Predictions of a model fitted to DFT for possibly hypothetical materials:

A neutral Pd vacancy in PdPtZn (Cmcm) (Pd-rich) was studied in ML-r2SCAN, where its ΔE$_f$ equals 1.21 eV. A neutral missing Sn atom (VSn) in Cu2 La1 Sn2 (I4/mmm, #139) (Sn-rich conditions) was studied in ML-r2SCAN, where its ΔE$_f$ equals 1.81 eV. A neutral missing H atom (VH) in C$_{10}$H$_{14}$Cl$_4$CoAs$_4$ (C2/c, #15) (H-rich conditions) was studied in ML-r2SCAN+rVV10, where its ΔE$_f$ equals 1.59 eV. Within ML-r2SCAN+rVV10, a neutral missing Ga atom (VGa) in Ga2 In4 Te9 (P$\bar{1}$, #2) (Ga-rich conditions) is found to have a ΔE$_f$ of 2.22 eV. A neutral missing N atom (VN) in Cd1 N1 Y2 (Cmcm, #63) (N-rich conditions) was studied in ML-r2SCAN, where its ΔE$_f$ equals 4.24 eV. Within ML-r2SCAN, a neutral missing In atom (VIn) in B1 Cs2 In1 Te5 (Cc, #9) (In-rich conditions) is found to have a ΔE$_f$ of 2.30 eV. A neutral missing Si atom (VSi) in Ca1 Si1 Sr1 (Pnma, #62) (Si-rich conditions) was studied in ML-r2SCAN, where its ΔE$_f$ equals 2.71 eV. A neutral missing Y atom (VY) in Co1 Cu3 Y1 (Pm$\bar{3}$m, #221) (Y-rich conditions) was studied in ML-r2SCAN, where its ΔE$_f$ equals 2.54 eV. A neutral missing O atom (VO) in Nb4 O12 Tl3 (R$\bar{3}$m, #166) (O-rich conditions) was studied in ML-r2SCAN, where its ΔE$_f$ equals 0.37 eV. A neutral missing Th atom (VTh) in Ni3 O16 Th9 (P$\bar{3}$m1, #164) (Th-rich conditions) was studied in ML-r2SCAN, where its ΔE$_f$ equals 3.27 eV. A neutral missing B atom (VB) in B4 Gd1 Re1 (Pbam, #55) (B-rich conditions) was studied in ML-r2SCAN, where its ΔE$_f$ equals 2.47 eV. Within ML-r2SCAN, a neutral missing In atom (VIn) in ordered In$_{5.25}$Ga$_{0.75}$SnBi (P3$_1$21, #152) (In-rich conditions) is found to have a ΔE$_f$ of 0.24 eV. Within ML-r2SCAN, a neutral As vacancy in CsTaAs2 (I-42d) (As-rich) is found to have a ΔE$_f$ of 3.17 eV. A neutral Se vacancy in Zn5Se4S (Immm) (Se-rich) was studied in ML-r2SCAN, where its ΔE$_f$ equals 2.89 eV. Within ML-r2SCAN+U, a neutral missing O atom (VO) in Mg3 Mn1 O4 (C2/m, #12) (O-rich conditions) is found to have a ΔE$_f$ of 6.61 eV. Within ML-r2SCAN, a neutral missing Mg atom (VMg) in H3 Li1 Mg1 (Pnma, #62) (Mg-rich conditions) is found to have a ΔE$_f$ of 3.45 eV. Within ML-r2SCAN, a neutral missing O atom (VO) in O4 Pu1 Ru1 (I4$_1$/a, #88) (O-rich conditions) is found to have a ΔE$_f$ of 3.71 eV. A neutral C monovacancy in monoclinic MnH2CPS6 (C2/m, no. 12) (C-rich limit) was studied in ML-r2SCAN+U, where its ΔE$_f$ equals 0.63 eV. Within ML-r2SCAN, a neutral Y vacancy in Y6MoO12 (R-3) (Y-rich) is found to have a ΔE$_f$ of 13.01 eV. A neutral missing Si atom (VSi) in Si1 Sr2 (Pnma, #62) (Si-rich conditions) was studied in ML-r2SCAN, where its ΔE$_f$ equals 2.33 eV. A neutral missing Sb atom (VSb) in Al7 Cu24 Sb14 Sr6 (P$\bar{6}$, #174) (Sb-rich conditions) was studied in ML-r2SCAN, where its ΔE$_f$ equals 1.57 eV. A neutral missing S atom (VS) in Bi1 Na1 S2 (R$\bar{3}$m, #166) (S-rich conditions) was studied in ML-r2SCAN, where its ΔE$_f$ equals 2.35 eV. A neutral missing Zn atom (VZn) in Rh1 Zn6 (Fm$\bar{3}$m, #225) (Zn-rich conditions) was studied in ML-r2SCAN, where its ΔE$_f$ equals 0.84 eV. A neutral missing Mn atom (VMn) in Mn1 Sn1 Zr1 (Pnma, #62) (Mn-rich conditions) was studied in ML-r2SCAN, where its ΔE$_f$ equals 1.06 eV. A neutral missing Cu atom (VCu) in Cu1 Fe1 In2 Rh4 (P4/mmm, #123) (Cu-rich conditions) was studied in ML-r2SCAN, where its ΔE$_f$ equals 1.35 eV. A neutral O vacancy in EuZr6WO16 (P-6m2) (O-rich) was studied in ML-r2SCAN, where its ΔE$_f$ equals 4.94 eV. A neutral missing N atom (VN) in Ga1 N2 Nb4 (Cmcm, #63) (N-rich conditions) was studied in ML-r2SCAN, where its ΔE$_f$ equals 2.67 eV. Within ML-r2SCAN+U, a neutral missing O atom (VO) in B1 Mn1 O5 Y1 (Pnna, #52) (O-rich conditions) is found to have a ΔE$_f$ of 2.70 eV. A neutral missing Te atom (VTe) in Ge1 Te4 Th1 (Cmc2$_1$, #36) (Te-rich conditions) was studied in ML-r2SCAN+rVV10, where its ΔE$_f$ equals 1.29 eV. A neutral N vacancy in Sc4Ta3N5 (P63/mcm) (N-rich) was studied in ML-r2SCAN, where its ΔE$_f$ equals 4.09 eV. Within ML-r2SCAN+rVV10, a neutral Sc vacancy in KScHfTeS2 (Cmcm) (Sc-rich) is found to have a ΔE$_f$ of 2.58 eV. Within ML-r2SCAN, a neutral missing Sc atom (VSc) in Au5 Sc4 Zn1 (P4/mmm, #123) (Sc-rich conditions) is found to have a ΔE$_f$ of 1.94 eV.